Estimates for ideal, clean interfaces

a film of P4_2/mbc SeO2(100) on Pna2_1 CdP2(100) was studied in ML-predicted r2SCAN+rVV10, where its W_sep equals 0.47 J/m2.

Within ML-predicted r2SCAN+rVV10, a film of P6_3/mmc TaS2(0001) on Pm-3m BaZrO3(100) (remark: this method failed a lab check: work of separation) is found to have a W_sep of 0.62 J/m2.

Within ML-predicted r2SCAN+rVV10, the Pt3Sn(111)/NaF(110) (rock salt structure) interface (remark: this method failed a lab check: a work of adhesion's change between two substrates) is found to have a W_sep of 0.78 J/m2.

a film of P4/mmm SrNb4O6(001) on P2_13 RhSi(100) was studied in ML-predicted r2SCAN+rVV10, where its W_sep equals 1.42 J/m2.

Within ML-predicted r2SCAN+rVV10, the Mo(110)/Sn-terminated SrSnO3(010) (orthorhombic perovskite structure) interface (remark: this method failed a lab check: a work of adhesion's change between two substrates) is found to have a W_sep of 3.01 J/m2.

Within ML-predicted r2SCAN+rVV10, a film of I4/m Nb5Se4(110) on I4/mcm Ta5Si3(211) is found to have a W_sep of 2.06 J/m2.

Within ML-predicted r2SCAN+rVV10, P63/mmc Mg(10-11) on R3m NiS(10-11) is found to have a W_sep of 1.95 J/m2.

a film of I4/mmm Bi2O2Se(101) on P6_3mc ZnS(10-10) [4H polytype] was studied in ML-predicted r2SCAN+rVV10, where its W_sep equals 0.63 J/m2.